# Learned estimates of DFT results for materials that may not exist (not first-principles results)

Formula	Space group	Theory	Electronic polarisability [Å³ per formula unit]
LaNiGaO6	P312	ML-r²SCAN+U and HSE06	15.6
BaSrNa₂S₂F₂	P4mm	ML-DFT-r2SCAN	17.5